Estimated by a model fitted to DFT

When Mo(110) on top of Ca2ZnN2(110) is calculated with surrogate r2SCAN+rVV10 (remark: this method failed a lab check: work of separation), the work of separation is 2.8 J m⁻².
We ran surrogate r2SCAN+rVV10 on Fd-3m LaNi2(111) on Pm-3m HoTl(111) and found that its work of separation is 2.6 J m⁻².
We ran surrogate r2SCAN+rVV10 on Pt2Te3(0001) on top of W2B(211) and found that its work of separation is 1.7 J m⁻².
We ran surrogate r2SCAN+rVV10 on Na(100) on top of Ag(111) and found that its work of separation is 1 J m⁻².
We ran surrogate r2SCAN+rVV10 on P63/mmc Ti3AlC2(0001) on I-42d MgSiAs2(100) (remark: this method failed a lab check: work of separation) and found that its work of separation is 3.5 J m⁻².
We ran surrogate r2SCAN+rVV10 on Hf(0001) on KBr(001) (rock salt structure) (remark: this method failed a lab check: a work of adhesion's change between two substrates) and found that its work of separation is 0.5 J m⁻².
When InGaP2(100) [zincblende (110)] on top of ZnAl2S4(110) is calculated with surrogate r2SCAN+rVV10, the work of separation is 0.6 J m⁻².
We ran surrogate r2SCAN+rVV10 on P42/mnm Ti2N(111) on P4/nmm HfSiS(001) and found that its work of separation is 2.2 J m⁻².
When P-6m2 ZrTe(10-10) on P41212 MgAs4(100) is calculated with surrogate r2SCAN+rVV10 (remark: this method failed a lab check: work of separation), the work of separation is 0.3 J m⁻².
When R-3m KErTe2(10-14) on P4/nmm PbClF(001) is calculated with surrogate r2SCAN+rVV10, the work of separation is 0.3 J m⁻².
We ran surrogate r2SCAN+rVV10 on R-3m Bi(0001) on Pm-3m TbMg(110) and found that its work of separation is 1.4 J m⁻².
When SrTiN2(001) on top of NaInS2(10-14) is calculated with surrogate r2SCAN+rVV10, the work of separation is 1.1 J m⁻².